# Output of a DFT surrogate for known or invented materials (not first-principles results)

With ML-r2SCAN+rVV10, we obtain for Ba3SnO(111) on an YSb(100) substrate a shortest film–substrate distance of 2.85 Å.
Calculations on rhombohedral InSe(0001) on a CuCrO2(1-102) substrate with ML-r2SCAN+rVV10 yield a shortest film–substrate distance of 2.85 Å.
With ML-r2SCAN+rVV10, we obtain for SrPd2(111) on a HfSe3(10-1) substrate, lattice match 2 a shortest film–substrate distance of 2.50 Å.
Calculations on SiTe2(10-10) on a Sr2Nb2O7(010) substrate with ML-r2SCAN+rVV10 yield a shortest film–substrate distance of 2.94 Å.
Calculations on Fm-3m Cs2PtCl6(111) on P63/mcm Zr5Si3(10-11) with ML-r2SCAN+rVV10 yield a shortest film–substrate distance of 2.50 Å.
With ML-r2SCAN+rVV10, we obtain for TiN(100) on a KNdS2(10-14) substrate a shortest film–substrate distance of 2.63 Å.
Calculations on BaCu2O2(001) on a Ba2ZnN2(101) substrate with ML-r2SCAN+rVV10 yield a shortest film–substrate distance of 1.87 Å.
Calculations on NaF(100) on a ZnP2(001) substrate with ML-r2SCAN+rVV10 yield a shortest film–substrate distance of 2.12 Å.
Calculations on Lu(0001) on a BaO(100) substrate with ML-r2SCAN+rVV10 yield a shortest film–substrate distance of 2.09 Å.
With ML-r2SCAN+rVV10, we obtain for Li(111) on a SrBiO3(10-1) substrate a shortest film–substrate distance of 1.81 Å.
With ML-r2SCAN+rVV10, we obtain for Fm-3m Na2Te(111) on P-3m1 CaMg2As2(0001) a shortest film–substrate distance of 2.89 Å.
With ML-r2SCAN+rVV10, we obtain for ZnGa2O4(111) on a ZnGeN2(010) substrate a shortest film–substrate distance of 1.80 Å.
With ML-r2SCAN+rVV10, we obtain for RuO2(101) on a NdRhO3(011) substrate a shortest film–substrate distance of 1.95 Å.
Calculations on CaBr2(100) on a hexagonal MoTe2(0001) substrate with ML-r2SCAN+rVV10 yield a shortest film–substrate distance of 3.71 Å.
With ML-r2SCAN+rVV10, we obtain for LaRh2(111) on a RbCaF3(100) substrate a shortest film–substrate distance of 2.39 Å.
Calculations on Cmc21 Si2N2O(110) on F-43m GaSb(110) with ML-r2SCAN+rVV10 yield a shortest film–substrate distance of 1.92 Å.
Calculations on ZnSiN2(010) on a PaN(110) substrate with ML-r2SCAN+rVV10 yield a shortest film–substrate distance of 2.01 Å.
Calculations on Mo(100) on a TeO2(101) substrate with ML-r2SCAN+rVV10 yield a shortest film–substrate distance of 1.96 Å.
With ML-r2SCAN+rVV10, we obtain for P63/mmc Hf(10-10) on Fm-3m CaO(100), fit 2 a shortest film–substrate distance of 2.13 Å.
Calculations on NiGe(011) on an InGaSb2(100) [zincblende (110)] substrate with ML-r2SCAN+rVV10 yield a shortest film–substrate distance of 2.47 Å.
With ML-r2SCAN+rVV10, we obtain for TmMg(100) on a FeSn(0001) substrate a shortest film–substrate distance of 2.69 Å.
With ML-r2SCAN+rVV10, we obtain for P-4m2 CdZnTe2(100) [zincblende (110)] on F-43m TmNiSb(110) a shortest film–substrate distance of 2.54 Å.
Calculations on P4/mmm Ba2Nb5O9(001) on C2/c Nb2O5(111) with ML-r2SCAN+rVV10 yield a shortest film–substrate distance of 2.10 Å.
Calculations on TiC(100) on a Ga2AsP(100) [zincblende (110)] substrate with ML-r2SCAN+rVV10 yield a shortest film–substrate distance of 1.97 Å.
Calculations on TiN(100) on an Y6WO12(11-20) substrate with ML-r2SCAN+rVV10 yield a shortest film–substrate distance of 1.97 Å.
Calculations on CoSi2(110) on a HfB12(111) substrate, lattice match 4 with ML-r2SCAN+rVV10 yield a shortest film–substrate distance of 2.05 Å.
Calculations on Au(100) on an AlP(110) substrate with ML-r2SCAN+rVV10 yield a shortest film–substrate distance of 2.39 Å.
With ML-r2SCAN+rVV10, we obtain for NdGa2(10-12) on a GeS(100) substrate a shortest film–substrate distance of 2.51 Å.
Calculations on R-3m Sr2NBr(0001) on Pnma SrZnO2(001), fit 2 with ML-r2SCAN+rVV10 yield a shortest film–substrate distance of 2.66 Å.
Calculations on CaO(100) on a RuSi(100) substrate with ML-r2SCAN+rVV10 yield a shortest film–substrate distance of 1.86 Å.
With ML-r2SCAN+rVV10, we obtain for Fm-3m CsF(110) on I4/mcm TiSb2(112) a shortest film–substrate distance of 1.92 Å.
Calculations on P4/mmm TiAl(110) on P4/nmm LaOF(100) with ML-r2SCAN+rVV10 yield a shortest film–substrate distance of 1.93 Å.